Q: What does ML-r2SCAN give for a B₂OS₂(202̄1) slab [P3̄m1]?
A: The surface energy is 0.18 J/m2.

Q: What does ML-r2SCAN+rVV10 give for a K₂Ba₂CdSb₂H₂(103̄) slab [P2₁]?
A: The surface energy is 0.51 J/m2.

Task: estimate the ML-r2SCAN result for the (010) surface of Lu3Pt [Pnma].
Answer: surface energy 1.23 J/m2

Task: estimate the ML-r2SCAN result for the (01-15) surface of Sc2RuGa3 [R-3].
Answer: surface energy 1.47 J/m2

Q: What does ML-r2SCAN+rVV10 give for a SrAgAsO₄(011) slab [P1̄]?
A: The surface energy is 0.68 J/m2.

Q: What does ML-r2SCAN give for a BaZnSi₂(100) slab [Pnma]?
A: The surface energy is 0.73 J/m2.

Task: estimate the ML-r2SCAN+rVV10 result for a Hf₂NbTe(212) slab [P4/mmm].
Answer: surface energy 1.49 J/m2

Task: estimate the ML-r2SCAN result for a Gd₂Bi₄MoO₁₂(0001) slab [P6̄m2].
Answer: surface energy 0.51 J/m2

Q: What does ML-r2SCAN give for a CsPd₂Al₂O₈(120) slab [P4₂/m]?
A: The surface energy is 0.84 J/m2.

Q: What does ML-r2SCAN give for an YVCo₃(022̄1) slab [R3̄m]?
A: The surface energy is 2.06 J/m2.

Q: What does ML-r2SCAN give for a titanium digermanide(112̄1) slab [P6₄22]?
A: The surface energy is 1.33 J/m2.

Task: estimate the ML-r2SCAN result for a Co₂₄Mn₇PdO₃₂(010) slab [C2/m].
Answer: surface energy 1.38 J/m2

Task: estimate the ML-r2SCAN result for an In₃FeO₆(111) slab [Ia3̄].
Answer: surface energy 1.03 J/m2

Task: estimate the ML-r2SCAN result for a Ca₂Rh₃Au(0001) slab [R3̄m].
Answer: surface energy 1.35 J/m2

Q: What does ML-r2SCAN+rVV10 give for the (001) surface of K4Hg2PoSe [I41/amd]?
A: The surface energy is 0.28 J/m2.

Q: What does ML-PBEsol give for the (100) surface of Ac2Al2H10Os2Ru [Cc]?
A: The surface energy is 0.96 J/m2.